Predictions of a model fitted to DFT for real and hypothetical materials (not simulated directly).

| crystal | symmetry | case | functional | remark | result |
|---|---|---|---|---|---|
| ScCu$_{5}$Al$_{7}$ | Imm2 | - | ML-r²SCAN | - | plasma frequency 4.48 eV |
| Fm$\bar{3}$m LiH(100)/F$\bar{4}$3m ZnSe(110) heterojunction | - | - | ML-r²SCAN+rVV10 with HSE06 band edges | - | valence offset (film less substrate) -0.57 eV |
| Zn$_{2}$HfSnW$_{2}$O$_{12}$ | Pnc2 | (001) slab, from the bulk band edges | ML-HSE | - | ionization energy 9.01 eV |
| Ac2Al2H4Cl2O7 | P-1 | (100) surface | ML-r²SCAN+rVV10 | - | ionization energy 6.74 eV |
| melt-quenched amorphous gallium-arsenic-antimony-tellurium (52 at.% Ga, 12 at.% As, 3 at.% Sb and 33 at.% Te) | - | - | ML-r²SCAN+D3 | a learned potential made the glass | formation energy -0.25 eV/atom |
| amorphous SiO$_{2}$/HfO$_{2}$ with a mixed-oxide dipole layer (50% Dy, 50% Po) | - | - | ML-r²SCAN | a learned potential made the glass; this method failed a lab check; the HfO2 is largely crystalline | threshold shift -0.721 V |
| Ge$_{2}$TeO | Pmc2$_{1}$ | - | ML-r²SCAN+D4 | - | estimated band gap 0.27 eV |
| amorphous SiO2/HfO2 with an oxide layer of 75% Ce and 25% Cs | - | - | ML-r²SCAN | a learned potential made the glass; this method failed a lab check; the HfO2 is largely crystalline | threshold shift -0.714 V |
| film of Sn$_{3}$Tc on amorphous HfSiO$_{4}$ | - | - | ML-r²SCAN | a learned potential made the glass | unrelaxed work of separation 0.22 J/m² |
| GaSb$_{0.5625}$P$_{0.4375}$/Cd$_{0.5625}$Mg$_{0.4375}$S$_{0.6875}$Te$_{0.3125}$, (001) orientation, at the in-plane lattice constant of Al$_{0.375}$Ga$_{0.625}$P | - | - | ML-HSE06 with spin–orbit coupling | this method failed a lab check | hole barrier from the first layer into the second 1.12 eV |
| V$_{4}$CrAl$_{3}$ | Pmmm | - | ML-r²SCAN | - | estimated band gap 0.00 eV |
| R$\bar{3}$m KPrO$_{2}$(0001)/R$\bar{3}$m PtCoO$_{2}$(0001) | - | - | ML-r²SCAN+rVV10 | this method failed a lab check | work of separation 0.80 J/m² |
| Ni2B on ZnO(10-10) | - | - | ML-r²SCAN with HSE06 band edges | this method failed a lab check | electron barrier -0.06 eV |
| ML SnS in contact with NiSi$_{2}$(111) | - | - | ML-r²SCAN+rVV10 | - | unrelaxed work of separation 0.92 J/m² |
| MgGaF5 | Cc | - | ML-r²SCAN | - | static permittivity 5.84 |
| amorphous Mg35Si14As16Te35 | - | - | ML-r²SCAN+rVV10 | a learned potential made the glass | density 4.14 g/cm³ |
| MgSe/In0.25Al0.75As0.625Sb0.375 on GaAs(110) | - | - | ML-HSE06 with spin–orbit coupling | this method failed a lab check | hole barrier from the first layer into the second -2.25 eV |
| I4/mmm Sr$_{4}$As$_{2}$O(001)/Fm$\bar{3}$m HfO$_{2}$(110) heterojunction | - | - | ML-r²SCAN+rVV10 with HSE06 band edges | - | valence offset (film less substrate) 3.08 eV |
| Re(0001)/Nb-terminated Nb$_{2}$AlC(0001) (211 MAX type) | - | - | ML-r²SCAN+rVV10 | this method failed a lab check | work of separation 5.61 J/m² |
| Ia$\bar{3}$ Dy$_{2}$O$_{3}$(110)/R3m BaTiO$_{3}$(11$\bar{2}$0) heterojunction, fit 2 | - | - | ML-r²SCAN+rVV10 with HSE06 band edges | 4f levels left out | valence offset (film less substrate) 0.07 eV |
| Pd(001)/NbSi$_{2}$(0001) (C40 type) | - | - | ML-r²SCAN+rVV10 | this method failed a lab check | work of separation 4.84 J/m² |
| Cs$_{3}$Co$_{2}$F$_{9}$ | Ima2 | - | ML-r²SCAN+U+rVV10 | - | mean electron mass 48 m_e |
| Fm$\bar{3}$m Au(100)/R$\bar{3}$m RbYS$_{2}$(0001) | - | - | ML-r²SCAN+rVV10 | this method failed a lab check | work of separation 0.42 J/m² |
| Ni$_{6}$Zn$_{3}$Si$_{2}$As$_{3}$ | Ia$\bar{3}$ | - | ML-HSE | - | estimated band gap 0.00 eV |